Calculated results with some random noise added

Crystal & Space group & Case & Method & Remark & Result \\
\hline
HfZrO4 & Pc & W on Hf's site next to Y on Hf's site, an ordered alloy & approximate hybrid DFT (HSE06) & - & binding energy (energy cost of separating the pair) for $\mathrm{W_{Hf}}^{-1}$ + $\mathrm{Y_{Hf}}^{-1}$ → ($\mathrm{W_{Hf}}$–$\mathrm{Y_{Hf}}$)$^{-2}$ 0.23 eV \\
m-hafnium oxide & - & Ba dopant on a Hf site neighboring a Ba dopant on a Hf site & approximate hybrid DFT (HSE06) & the host may rearrange around Ba_Hf(0) & binding energy (energy cost of separating the pair) for neutral pair from neutral constituents 1.56 eV \\
rhombohedral lanthanum aluminate & R-3c & Sr dopant on a La site neighboring a Sr dopant on a La site & approximate hybrid DFT (HSE06) & - & binding energy (energy cost of separating the pair) for Fermi energy at mid-gap 0.02 eV \\
α-alumina & - & C dopant on an O site neighboring a Hf dopant on an Al site & approximate hybrid DFT (HSE06) & C_O–Hf_Al(+7) may not be converged; the host may rearrange around C_O–Hf_Al(+7); C_O(+6) may not be converged & binding energy (energy cost of separating the pair) for $\mathrm{C_{O}}^{+6}$ + $\mathrm{Hf_{Al}}^{+1}$ → ($\mathrm{C_{O}}$–$\mathrm{Hf_{Al}}$)$^{+7}$ -1.75 eV \\
InGaZnO$_{4}$ (IGZO) & P2/m & Li dopant on a Zn site neighboring a Li dopant on a Zn site, ordered arrangement of the alloy atoms & approximate hybrid DFT (HSE06) & the host may rearrange around Li_Zn–Li_Zn(0) & binding energy (energy cost of separating the pair) for neutral pair from neutral constituents 0.55 eV \\
wurtzite BeO & P63mc & F on O's site next to interstitial H & approximate hybrid DFT (HSE06) & - & binding energy (energy cost of separating the pair) for $\mathrm{F_{O}}^{-1}$ + $\mathrm{H_{i}}^{-1}$ → ($\mathrm{F_{O}}$–$\mathrm{H_{i}}$)$^{-2}$ 0.44 eV \\
ZnTe (zinc telluride) & - & N dopant on a Te site neighboring a Zn vacancy defect & approximate hybrid DFT (HSE06) & N_Te–v_Zn(+1) can rearrange into a lower defect; the host may rearrange around N_Te–v_Zn(+1); N_Te–v_Zn can rearrange into a lower defect & binding energy (energy cost of separating the pair) for $\mathrm{N_{Te}}^{-1}$ + $\mathrm{Vac_{Zn}}^{0}$ + 2 h⁺ → ($\mathrm{N_{Te}}$–$\mathrm{Vac_{Zn}}$)$^{+1}$ 0.76 eV \\
monoclinic zirconia & P2$_{1}$/c & Si dopant on a Zr site neighboring F in an interstitial position & approximate hybrid DFT (HSE06) & Si_Zr–F_i can rearrange into a lower defect; the host may rearrange around Si_Zr–F_i(+2); F_i(+1) can rearrange into a lower defect; F_i can rearrange into a lower defect & binding energy (energy cost of separating the pair) for $\mathrm{Si_{Zr}}^{+1}$ + $\mathrm{F_{i}}^{+1}$ → ($\mathrm{Si_{Zr}}$–$\mathrm{F_{i}}$)$^{+2}$ 0.34 eV \\
GaN (gallium nitride) & - & Si dopant on a Ga site neighboring a N vacancy defect & approximate hybrid DFT (HSE06) & Si_Ga–v_N(+4) may not be converged & binding energy (energy cost of separating the pair) for $\mathrm{Si_{Ga}}^{+1}$ + $\mathrm{Vac_{N}}^{+3}$ → ($\mathrm{Si_{Ga}}$–$\mathrm{Vac_{N}}$)$^{+4}$ -1.35 eV \\
β-gallium oxide & - & Cl dopant on an O site neighboring a Si dopant on a Ga site & approximate hybrid DFT (HSE06) & - & binding energy (energy cost of separating the pair) for neutral pair from neutral constituents -0.7 eV \\
C & Fd-3m & P on C's site next to S on C's site & approximate hybrid DFT (HSE06) & P_C–S_C(+3) may not be converged & binding energy (energy cost of separating the pair) for Fermi energy at the valence band edge -3.17 eV \\
α-quartz silica & - & C dopant on an O site neighboring a Ga dopant on a Si site & approximate hybrid DFT (HSE06) & C_O–Ga_Si can rearrange into a lower defect & binding energy (energy cost of separating the pair) for $\mathrm{C_{O}}^{-1}$ + $\mathrm{Ga_{Si}}^{-1}$ → ($\mathrm{C_{O}}$–$\mathrm{Ga_{Si}}$)$^{-2}$ -0.63 eV \\
2H-WSe2 & P63/mmc & Ta on W's site next to a vacancy of Se & approximate hybrid DFT (HSE06) & - & binding energy (energy cost of separating the pair) for Fermi energy at mid-gap 0.11 eV \\
bixbyite indium oxide & Ia-3 & Sn dopant on an In site neighboring an In vacancy defect & approximate hybrid DFT (HSE06) & the host may rearrange around Sn_In–v_In(+1) & binding energy (energy cost of separating the pair) for $\mathrm{Sn_{In}}^{+1}$ + $\mathrm{Vac_{In}}^{0}$ → ($\mathrm{Sn_{In}}$–$\mathrm{Vac_{In}}$)$^{+1}$ 0.3 eV \\
Si (silicon) & - & substitutional B neighboring F in an interstitial position & approximate hybrid DFT (HSE06) & - & binding energy (energy cost of separating the pair) for Fermi energy at mid-gap 0.41 eV \\
4H-silicon carbide & - & N dopant on a C site neighboring a P dopant on a C site & approximate hybrid DFT (HSE06) & - & binding energy (energy cost of separating the pair) for Fermi energy at the conduction band edge 0.61 eV \\